Task: estimate the ML-r2SCAN+rVV10 with HSE06 band edges result for CuAu(101) on Si3N4(10−10) (β-silicon nitride structure).
Answer: φBn 3.92 eV

Task: estimate the ML-r2SCAN+rVV10 with HSE06 band edges result for TiAl (101) on top of PbF2 (111).
Answer: φBn 1.94 eV

Q: What does ML-r2SCAN+rVV10 with HSE06 band edges give for NiAl(110) on SiO2(111) (α-cristobalite structure)?
A: The φBn is 4.49 eV.

Q: What does ML-r2SCAN+rVV10 with HSE06 band edges give for Li(110) on Sc2O3(110) (bixbyite structure)?
A: The φBn is 1.05 eV.

Task: estimate the ML-r2SCAN+rVV10 with HSE06 band edges result for Pb (111) on top of BaO-terminated BaZrO3 (001).
Answer: φBn 1.97 eV

Q: What does ML-r2SCAN+rVV10 with HSE06 band edges give for Ni (001) on top of CaWO4 (112)?
A: The φBn is 1.36 eV.

Q: What does ML-r2SCAN+rVV10 with HSE06 band edges give for CuPd (110) on top of corundum-type Al2O3 (01−12)?
A: The φBn is 4.45 eV.

Q: What does ML-r2SCAN+rVV10 with HSE06 band edges give for Mo (110) on top of Ca-terminated CaSnO3 (010)?
A: The φBn is 0.07 eV.

Q: What does ML-r2SCAN+rVV10 with HSE06 band edges give for AgMg (110) on top of CaO (110)?
A: The φBn is 1.72 eV.

Task: estimate the ML-r2SCAN+rVV10 with HSE06 band edges result for Ir (111) on top of MgF2 (110).
Answer: φBn 3.59 eV

Q: What does ML-r2SCAN+rVV10 with HSE06 band edges give for Re (0001) on top of WO3 (010)?
A: The φBn is -0.02 eV.

Q: What does ML-r2SCAN+rVV10 with HSE06 band edges give for Ir (001) on top of CaF2 (110)?
A: The φBn is 4.88 eV.